Machine-learning estimates for materials that may not exist (not simulated directly).

Sn3GeS8 (P-4, tetragonal) / ML-DFT-r2SCAN / longitudinal sound speed: 3.2 km/s
PH17C5Br2N2 (P21) / ML-r2SCAN+rVV10 / distance to the next conduction band: 0.1 eV
Nb4SnC3 (P6_3/mmc, hexagonal) / ML-DFT-r2SCAN / states at Fermi level: 0.42 per eV per atom
InAsP (P fraction 0.4375)/AlAsSb (Sb fraction 0.375) interface, strained to AlP0.625Sb0.375 (001) / ML-HSE06 with spin–orbit coupling / predicted first layer's gap: 0.8 eV
Cu2HgGeS4 (110)/SnO2 (100) / ML-r2SCAN+rVV10 with HSE06 band edges / conduction offset (film less substrate): 0.8 eV
CsKCa6Ge2As2 (P2/m, monoclinic) / ML-r2SCAN+rVV10 / Young's modulus: 33 GPa
TlBeCrS3 (Cmcm, orthorhombic) / ML-r2SCAN+rVV10 / predicted least direct gap slope with log volume: 0.5 eV
Te10H8N2O4S (P-1, triclinic) / ML-r2SCAN+rVV10 shifted to the HSE06 gap / onset of direct absorption at 10 per μm: 2.0 eV
MgSnMoO6 (P-31c, trigonal) / ML-DFT-r2SCAN / highest longitudinal phonon frequency at gamma: 787 cm-1
Hf3ZrNi2 (P4/mmm) / ML-DFT-r2SCAN / largest spin moment within a sphere: 0.4 μB
LiSmSe2 (R-3m, rhombohedral) / ML-DFT-r2SCAN / Young's modulus: 61 GPa
Y6Zn6HgGeO19 (R-3, rhombohedral) / ML-DFT-r2SCAN / predicted gap slope with log volume: -0.5 eV
Tb7ScCo7Si16W (Cmcm, orthorhombic) / ML-DFT-r2SCAN / elastic constant (C33): 248 GPa
MgGePtGa (F-43m, cubic) / ML-DFT-r2SCAN / formation energy with spin-orbit coupling: -0.4 eV/atom
Y5VIn5Co16Rh (R3m, rhombohedral) / ML-DFT-r2SCAN / daylight through a 10 nm film: 22 %
Mg6Sc3In4Ga4 (P6_3mc, hexagonal) / ML-DFT-r2SCAN / resistivity times mean free path along worst axis: 36 ×10⁻¹⁶ Ω m²